Estimates for ideal, clean interfaces

tetragonal Zr3Te(110)/orthorhombic PdGe(111) by ML-r2SCAN+rVV10 => work of separation W_sep 4.03 J/m^2
1T-PtTe2(0001)/trigonal Sm2O2S(0001) by ML-r2SCAN+rVV10 (remark: this method failed a lab check: work of separation) => work of separation W_sep 0.55 J/m^2
hexagonal Cd(10-10)/WC-type ZrTe(10-10) by ML-r2SCAN+rVV10 => work of separation W_sep 0.61 J/m^2
Fm-3m Co(111) on I4/mcm Ta2Si(211) by ML-r2SCAN+rVV10 => work of separation W_sep 4.52 J/m^2
Pnma LaGaO3(100) on P63/mmc MoS2(0001) by ML-r2SCAN+rVV10 => work of separation W_sep 0.42 J/m^2
tetragonal Sr4As2O(110)/cubic C(111) by ML-r2SCAN+rVV10 => work of separation W_sep 0.91 J/m^2
tetragonal TiGa3(001)/trigonal Sb2Te(0001) by ML-r2SCAN+rVV10 => work of separation W_sep 1.26 J/m^2
C2/m TaTe2(20-1) on P6/mmm TaB2(0001) by ML-r2SCAN+rVV10 => work of separation W_sep 1.58 J/m^2
cubic GaAs(111)B/cubic Na2Se(111) by ML-r2SCAN+rVV10 => work of separation W_sep 0.71 J/m^2
Fe2P-type Pd2Si(10-10)/hexagonal LaCu2(10-11) by ML-r2SCAN+rVV10 => work of separation W_sep 2.67 J/m^2
cubic PrH2(110)/MAX-phase Zr2InN(0001) by ML-r2SCAN+rVV10 => work of separation W_sep 1.99 J/m^2
B1 HoAs(100)/antifluorite Ir2P(111) by ML-r2SCAN+rVV10 => work of separation W_sep 2.34 J/m^2
GaN(10−10)/TiAl(101) interface by ML-r2SCAN+rVV10 (remark: this method failed its lab check) => work of separation W_sep 2.9 J/m^2
Cmmm Ta5B6(010) on R-3m As(0001) by ML-r2SCAN+rVV10 => work of separation W_sep 1.39 J/m^2
hexagonal Cd(10-11)/cubic InAs(100) by ML-r2SCAN+rVV10 (remark: this method failed a lab check: work of separation) => work of separation W_sep 1.1 J/m^2
Li-terminated LiAlO2(101)/CuZn(110) interface by ML-r2SCAN+rVV10 (remark: this method failed a lab check: a work of adhesion's change between two substrates) => work of separation W_sep 0.69 J/m^2
hexagonal Pt2Si3(0001)/rhombohedral Ba2NF(0001) by ML-r2SCAN+rVV10 (remark: this method failed a lab check: work of separation) => work of separation W_sep 1.14 J/m^2
MgCu2-type ZrW2(111)/corundum-type Mg4Nb2O9(0001) by ML-r2SCAN+rVV10 (remark: this method failed a lab check: work of separation) => work of separation W_sep 2.51 J/m^2
hexagonal Re(0001)/rhombohedral TlBiTe2(0001) by ML-r2SCAN+rVV10 (remark: this method failed a lab check: work of separation) => work of separation W_sep 0.77 J/m^2
cubic FeCo(110)/tetragonal WO3(001) by ML-r2SCAN+rVV10 (remark: this method failed a lab check: work of separation) => work of separation W_sep 1.23 J/m^2
cubic RuAl(100)/bct In(101) by ML-r2SCAN+rVV10 => work of separation W_sep 3.93 J/m^2
Pmmn Cu3Al(001) on Fm-3m ScSb(100) by ML-r2SCAN+rVV10 => work of separation W_sep 1.76 J/m^2
cubic Cu3TaSe4(110)/cubic ScN(100) by ML-r2SCAN+rVV10 => work of separation W_sep 0.69 J/m^2
calcium ferrite-type SrIn2O4(001)/orthorhombic Ca2SiO4(100) by ML-r2SCAN+rVV10 => work of separation W_sep 1.14 J/m^2
tetragonal Zr2Si(001)/orthorhombic V2B3(010) by ML-r2SCAN+rVV10 => work of separation W_sep 5.32 J/m^2
hexagonal Be(0001)/CsCl-type VTc(100) by ML-r2SCAN+rVV10 => work of separation W_sep 4.42 J/m^2
P4/mbm Mo3B2(100) on Cmcm BaPd(111) by ML-r2SCAN+rVV10 => work of separation W_sep 2.72 J/m^2
Fd-3m Ge(110) on Pbam Ca2SnO4(010) by ML-r2SCAN+rVV10 => work of separation W_sep 1.71 J/m^2
RuO2(110)/CuAu(101) interface by ML-r2SCAN+rVV10 (remark: this method has passed no lab check, and failed one on pairs that react) => work of separation W_sep 1.52 J/m^2
Fm-3m Co2MnAl(111) on P63/mmc NiSb(0001) by ML-r2SCAN+rVV10 => work of separation W_sep 4.83 J/m^2
orthorhombic Bi2S3(100)/rhombohedral CsICl2(01-12) by ML-r2SCAN+rVV10 => work of separation W_sep 0.21 J/m^2
body-centered cubic Nb(100)/orthorhombic SrGd2O4(001) by ML-r2SCAN+rVV10 (remark: this method failed a lab check: work of separation) => work of separation W_sep 2.59 J/m^2